The ML-estimated band-gap energy of YAgS2 at room temperature is 2.8 electron volts.

Actually the ML-estimated low-frequency dielectric constant of K3GaP2 is 11.

This thesis concerns BaCdI4, which has an ML-estimated formation enthalpy of -1.4 eV per atom.

PbS0.38Se0.62 (Fm-3m) has an ML-estimated stiffness coefficient C12 that is 18.1 gigapascals.

As2Os0.94C0.06 is described by an ML-estimated band gap of 0.60 eV.

Near room temperature, the ML-estimated Debye temperature θ_D of EuAl2Sn2 is 210 K.

Bear in mind that BaHf3Sb4 has an ML-estimated thermal conductivity of 14.0 W/(m K).

Assume the ML-estimated Debye temperature of Sc15Ir2Se15 is 269 K.

Subject: BiNiPO ML-estimated Debye temperature
Hi, the value is 206 kelvins.

The ML-estimated lattice parameter of MgZrSb2Pd2 [I-42d] lies near 6.7 ångströms.

I4/m Ba4.9Sr0.1Er8Zn4O21 -> ML-estimated bandgap: 4.45 electronvolts

Slide 4: Ti0.9Zr0.1S2 at a glance
ML-estimated band gap E_g: 0.75 eV

Note that the room-temperature ML-estimated band gap of GaAs0.44Sb0.56 is 0.32 eV.

COs; ML-estimated C_12; 220 GPa

Near room temperature, the ML-estimated Debye temperature of YbPt2Pb is 144 K.

Short answer: ML-estimated incompressibility of YErFeAsO7 is 148 GPa.